Ti7SnO (space group P3m1, no. 156), one titanium and one tin atom with their lattice sites swapped, charge: 0 | ML-r2SCAN | energy cost of swapping two nearby atoms: 1.24 eV
V2SnN (space group P6_3/mmc, no. 194) | ML-r2SCAN | estimated band gap: 0.00 eV
C9H6DyN3O7 (space group P-1, no. 2) | ML-r2SCAN+rVV10 | effective mass of holes: 10.9 m₀
palladium in aluminum at 450 K | ML-r2SCAN | Gibbs free energy of grain boundary segregation: -0.39 eV
Ru6AlTe2(10-10) surface (space group P-62m, no. 189) | ML-PBEsol | E_vac − EF: 4.48 eV
TaB on GaN(0001) | ML-r2SCAN | interfacial energy γ: 1.69 J m⁻²
VNiB (space group Ima2) | ML-r2SCAN | plasma frequency: 2.04 eV
AgIn5Se8 (space group C2) | ML-HSE06 | estimated band gap: 1.06 eV
VRh3(30-31) surface (space group P6_3/mmc, no. 194) | ML-r2SCAN | specific surface energy: 2.70 J m⁻²
PaB4O8 (space group P-1, no. 2) | ML-r2SCAN+U and HSE06 | static k value: 11.3
Zr2PdPt5 (space group Pbam) | ML-r2SCAN | shear modulus of elasticity: 99 GPa
NiZrBr6(0001) surface (space group P-31c, no. 163) | ML-r2SCAN+rVV10 | IP: 7.12 eV
crystalline Ir3NbC4/amorphous Al2O3, interfacial oxygen 7 nm⁻² | ML-r2SCAN (remark: a learned potential made the glass; this method failed a lab check) | effective metal work function: 5.00 eV
Dy2V2C7 (space group Fd-3m, no. 227) | ML-r2SCAN+U (remark: without LO-TO splitting) | highest phonon wavenumber at q = 0 (without LO–TO splitting): 1484 cm-1
Zn4SSe3(102) surface (space group I-42m, no. 121) | ML-r2SCAN | IP: 6.05 eV
ZnS1−xTex (x = 0.6875)/InxAl1−xAs (x = 0.25) heterostructure grown on In0.625Al0.375As(001) | ML-HSE06+SOC (remark: this method failed a lab check) | valence band offset ΔEv (positive if lower in the second layer): 0.03 eV
ScAsTe (space group Pnma, no. 62), As monovacancy, growth conditions most conducive to defect formation | ML-r2SCAN with HSE06 band edges (remark: further charges may be stable) | ΔHf (EF = E_VBM + Eg/2): 0.94 eV
Zn4Bi3I13Cl14 (space group C2/c) | ML-r2SCAN | electron effective mass m*: 4.9 m₀
Sc15SbAs2S15 (space group P6_3, no. 173) | ML-r2SCAN | K0: 85 GPa
indium in copper at 900 K | ML-r2SCAN | Gibbs free energy of grain boundary segregation: -0.54 eV
YMo2N5 (space group C2, no. 5) | ML-r2SCAN+rVV10 | enthalpy of formation: -0.80 eV/atom
Ga4NSe2S (space group P2/m, no. 10) | ML-r2SCAN | enthalpy of formation: -0.54 eV/atom
PbHfO3/PbHf0.5Ti0.5O3 on Sr0.5Pb0.5HfO3(001) | an ML model of a dielectric-dependent hybrid+SOC (remark: this method failed a lab check) | conduction band offset ΔEc (positive if lower in the first layer): -0.20 eV
amorphous Mg47Y28Si25 oxide | ML-r2SCAN (remark: a learned potential made the glass) | formation energy per atom: -3.19 eV/atom
Zr4C2SF2 (space group R3m, no. 160) | ML-r2SCAN | estimated band gap: 0.00 eV
Sr-terminated orthorhombic perovskite-type SrZrO3(010) with a CuAu(101) overlayer | ML-r2SCAN+rVV10 with HSE06 band edges | n-SBH: 2.47 eV
scandium silicon yttrium tantalum oxide glass (Si/(Sc+Si+Y+Ta) = 0.37, Y/(Sc+Si+Y+Ta) = 0.15, Ta/(Sc+Si+Y+Ta) = 0.09) | ML-r2SCAN (remark: a learned potential made the glass) | estimated Eg including tail states: 4.22 eV
N:H glass (3 at.% H, mass density 3.152 g cm⁻³) | ML-r2SCAN+rVV10 (remark: a learned potential made the glass) | formation energy per atom: 0.11 eV/atom
Sr4Zr3O10(010) surface (space group Fmm2, no. 42), from the bulk band edges | ML-HSE06 | IP: 5.29 eV
Te-Si-Se glass (32 at.% Si and 24 at.% Se, balance Te) | ML-r2SCAN+rVV10 (remark: a learned potential made the glass) | volumetric mass density: 4.01 g/cm3
crystalline TaVN2 on amorphous Al2O3 | ML-r2SCAN (remark: a learned potential made the glass) | unrelaxed work of separation: 1.73 J m⁻²
ScGa2 on InP(001) | ML-r2SCAN with HSE06 band edges (remark: this method failed a lab check) | n-SBH: 0.19 eV